Output of a DFT surrogate.

Calculations on Ba(110) in contact with PbF2(111) with ML-r²SCAN+rVV10 (remark: this method failed a lab check) yield a separation work of 1.43 J/m².

With ML-r2SCAN meta-GGA, we obtain for GdB6/AlN(000-1) an interface energy per unit area of 2.04 J/m².

Calculations on Si_Zn in zinc silicon nitride (ZnSiN2) (I-42d, #122) with ML-HSE06 hybrid DFT (remark: further charges may be stable) yield a donor level (0/+1) above E_v of 4.10 eV.

Calculations on V2CrSbO9 (P2) (at 300 K) with ML-r²SCAN+U yield a lattice contribution to thermal conductivity in the isotopically pure limit of 10.1 W/m-K.

With ML-r²SCAN+rVV10, we obtain for an Y6CoTe2(010) slab (Amm2, #38) a specific surface energy of 0.93 J/m².

With ML-r2SCAN meta-GGA, we obtain for a CuAl3(0001) slab (R-3m, #166) a specific surface energy of 0.97 J/m².

With ML-r²SCAN+rVV10 with HSE06 band edges, we obtain for Ru(0001) in contact with SrO-ended SrTiO3(001) an n-type barrier height of 1.31 eV.

With ML-r2SCAN meta-GGA, we obtain for a Dy3Ir7Bi2(10-11) slab (R-3m, #166) a specific surface energy of 1.40 J/m².

Calculations on Rb_i in CsRb2Mg6P6H3O24 (P-1, #2) (at the allowed chemical potentials that minimize its formation energy) with ML-r²SCAN with HSE06 band edges (remark: further charges may be stable) yield a midgap formation energy of 3.43 eV.

With ML-r²SCAN+rVV10, we obtain for monolayer Bi2Se3 on ZrN(100) a rigid work of separation of 1.71 J/m².

With ML-r²SCAN+rVV10, we obtain for a-WTaON (17.5 at.% W, 13.2 at.% Ta, 37.5 at.% O and 31.9 at.% N) (remark: a learned potential made the glass) a Young modulus of 118 GPa.

With ML-r²SCAN+rVV10, we obtain for the Na(100) (Im-3m)/Ir3Ge7(100) (Im-3m) interface (remark: this method failed a lab check) an ideal work of separation (W_sep) of 1.50 J/m².

Calculations on V_S in AlPaS4 (I4_1/amd, #141) with ML-HSE06 hybrid DFT (remark: further charges may be stable) yield an acceptor ionization energy (-1/0) of 1.94 eV.

Calculations on F_Te in zinc blende calcium telluride (at the allowed chemical potentials that minimize its formation energy) with ML-r²SCAN with HSE06 band edges (remark: further charges may be stable) yield a midgap formation energy of 1.23 eV.

Calculations on Ca3FeInN4 (P-1) with ML-r2SCAN meta-GGA yield a predicted bandgap of 1.14 eV.

Calculations on Rb4PbSe3 (I4/mcm) with ML-r²SCAN+rVV10 yield a shear modulus of elasticity of 9.1 GPa.